Within ML-HSE06 + spin-orbit coupling, the In0.3125Al0.4375Ga0.25N–In0.0625Al0.3125Ga0.625N heterointerface, coherently strained to (0001)-oriented Mg0.3125Zn0.6875O (remark: this method failed a lab check) is found to have a band offset VBM(In0.3125Al0.4375Ga0.25N) − VBM(In0.0625Al0.3125Ga0.625N) of 0.1 eV.
Within ML-HSE06 + spin-orbit coupling, In0.375Ga0.625As/In0.3125Ga0.6875As0.5P0.5 on InP(110) (remark: this method failed a lab check) is found to have a band offset VBM(In0.375Ga0.625As) − VBM(In0.3125Ga0.6875As0.5P0.5) of 0.1 eV.
Within ML-HSE06 + spin-orbit coupling, the Hg0.375Zn0.625S0.625Se0.375–In0.5Ga0.5As0.5Sb0.5 heterointerface, coherently strained to (001)-oriented InP (remark: this method failed a lab check) is found to have a band offset VBM(Hg0.375Zn0.625S0.625Se0.375) − VBM(In0.5Ga0.5As0.5Sb0.5) of -1.2 eV.
the cadmium selenide–Zn0.25Cd0.4375Mg0.3125Te heterointerface, coherently strained to (001)-oriented CdTe was studied in ML-HSE06 + spin-orbit coupling (remark: this method failed a lab check), where its band offset VBM(CdSe) − VBM(Zn0.25Cd0.4375Mg0.3125Te) equals -0.3 eV.
Within ML-HSE06 + spin-orbit coupling, the ZnSe0.5625S0.4375–GaSb0.3125As0.6875 heterointerface, coherently strained to (001)-oriented InP (remark: this method failed a lab check) is found to have a band offset VBM(ZnS0.4375Se0.5625) − VBM(GaAs0.6875Sb0.3125) of -1.2 eV.
Within ML-HSE06 + spin-orbit coupling, the Ga0.875In0.125As–Al0.4375Ga0.5625As0.75P0.25 heterointerface, coherently strained to (001)-oriented In0.125Ga0.875As (remark: this method failed a lab check) is found to have a band offset VBM(In0.125Ga0.875As) − VBM(Al0.4375Ga0.5625As0.75P0.25) of 0.3 eV.
Within ML-HSE06 + spin-orbit coupling, the Zn0.1875Mg0.8125S0.5625Se0.4375–Zn0.6875Cd0.3125S0.375Se0.625 heterointerface, coherently strained to (110)-oriented MgSe (remark: this method failed a lab check) is found to have a band offset VBM(Zn0.1875Mg0.8125S0.5625Se0.4375) − VBM(Zn0.6875Cd0.3125S0.375Se0.625) of -0.8 eV.
Within ML-HSE06 + spin-orbit coupling, the zinc telluride–Al0.1875In0.8125P heterointerface, coherently strained to (001)-oriented InP (remark: this method failed a lab check) is found to have a band offset VBM(ZnTe) − VBM(In0.8125Al0.1875P) of 0.6 eV.
Within ML-HSE06 + spin-orbit coupling, the ZnS0.25Se0.6875Te0.0625–Hg0.125Zn0.875S0.6875Se0.3125 heterointerface, coherently strained to (001)-oriented GaAs0.25P0.75 (remark: this method failed a lab check) is found to have a band offset VBM(ZnS0.25Se0.6875Te0.0625) − VBM(Hg0.125Zn0.875S0.6875Se0.3125) of 0.4 eV.
Within ML-HSE06 + spin-orbit coupling, the Ga0.5625In0.4375As–Al0.25Ga0.75As0.5P0.5 heterointerface, coherently strained to (001)-oriented GaAs (remark: this method failed a lab check) is found to have a band offset VBM(In0.4375Ga0.5625As) − VBM(Al0.25Ga0.75As0.5P0.5) of 0.5 eV.
the Al0.125Ga0.875As0.625P0.375–In0.4375Al0.375Ga0.1875P heterointerface, coherently strained to (001)-oriented GaAs was studied in ML-HSE06 + spin-orbit coupling (remark: this method failed a lab check), where its band offset VBM(Al0.125Ga0.875As0.625P0.375) − VBM(In0.4375Al0.375Ga0.1875P) equals 0.5 eV.
Within ML-HSE06 + spin-orbit coupling, the aluminum phosphide–Al0.375Ga0.625As0.625P0.375 heterointerface, coherently strained to (001)-oriented AlP (remark: this method failed a lab check) is found to have a band offset VBM(AlP) − VBM(Al0.375Ga0.625As0.625P0.375) of -0.9 eV.
the Ga0.625In0.375As–Ga0.6875Al0.3125As heterointerface, coherently strained to (110)-oriented Ge was studied in ML-HSE06 + spin-orbit coupling (remark: this method failed a lab check), where its band offset VBM(In0.375Ga0.625As) − VBM(Al0.3125Ga0.6875As) equals 0.4 eV.
Within ML-HSE06 + spin-orbit coupling, the Ga0.25In0.75As–InP0.3125As0.6875 heterointerface, coherently strained to (001)-oriented InP (remark: this method failed a lab check) is found to have a band offset VBM(In0.75Ga0.25As) − VBM(InAs0.6875P0.3125) of 0.1 eV.
the aluminum phosphide–Al0.5625Ga0.4375As0.125P0.875 heterointerface, coherently strained to (001)-oriented Al0.875Ga0.125As was studied in ML-HSE06 + spin-orbit coupling (remark: this method failed a lab check), where its band offset VBM(AlP) − VBM(Al0.5625Ga0.4375As0.125P0.875) equals -0.3 eV.
Within ML-HSE06 + spin-orbit coupling, the aluminum arsenide–In0.125Al0.875As0.125P0.875 heterointerface, coherently strained to (001)-oriented GaAs0.6875Sb0.3125 (remark: this method failed a lab check) is found to have a band offset VBM(AlAs) − VBM(In0.125Al0.875As0.125P0.875) of 0.2 eV.
In0.0625Al0.9375As0.75Sb0.25/GaAs0.6875Sb0.3125 on InP(001) was studied in ML-HSE06 + spin-orbit coupling (remark: this method failed a lab check), where its band offset VBM(In0.0625Al0.9375As0.75Sb0.25) − VBM(GaAs0.6875Sb0.3125) equals -0.5 eV.
the InP0.25As0.75–Al0.3125In0.6875As heterointerface, coherently strained to (001)-oriented InP was studied in ML-HSE06 + spin-orbit coupling (remark: this method failed a lab check), where its band offset VBM(InAs0.75P0.25) − VBM(In0.6875Al0.3125As) equals 0.1 eV.
Within ML-HSE06 + spin-orbit coupling, the gallium antimonide–Al0.875Ga0.125As0.375Sb0.625 heterointerface, coherently strained to (001)-oriented AlSb (remark: this method failed a lab check) is found to have a band offset VBM(GaSb) − VBM(Al0.875Ga0.125As0.375Sb0.625) of 0.5 eV.
Within ML-HSE06 + spin-orbit coupling, the InP0.875As0.125–In0.8125Ga0.1875As0.0625P0.9375 heterointerface, coherently strained to (001)-oriented InAs (remark: this method failed a lab check) is found to have a band offset VBM(InAs0.125P0.875) − VBM(In0.8125Ga0.1875As0.0625P0.9375) of -0.1 eV.
the Ga0.9375Al0.0625As–Al0.4375Ga0.5625As0.75Sb0.25 heterointerface, coherently strained to (001)-oriented GaAs0.3125P0.6875 was studied in ML-HSE06 + spin-orbit coupling (remark: this method failed a lab check), where its band offset VBM(Al0.0625Ga0.9375As) − VBM(Al0.4375Ga0.5625As0.75Sb0.25) equals -0.3 eV.
the gallium arsenide–Cd0.8125Zn0.1875Se heterointerface, coherently strained to (001)-oriented InP was studied in ML-HSE06 + spin-orbit coupling (remark: this method failed a lab check), where its band offset VBM(GaAs) − VBM(Zn0.1875Cd0.8125Se) equals 0.9 eV.
Within ML-HSE06 + spin-orbit coupling, the gallium antimonide–Al0.625Ga0.375P0.0625Sb0.9375 heterointerface, coherently strained to (001)-oriented In0.375Al0.625Sb (remark: this method failed a lab check) is found to have a band offset VBM(GaSb) − VBM(Al0.625Ga0.375P0.0625Sb0.9375) of 0.3 eV.
Within ML-HSE06 + spin-orbit coupling, the CdSe0.125S0.875–AlSb0.6875As0.3125 heterointerface, coherently strained to (001)-oriented InP (remark: this method failed a lab check) is found to have a band offset VBM(CdS0.875Se0.125) − VBM(AlAs0.3125Sb0.6875) of -1.6 eV.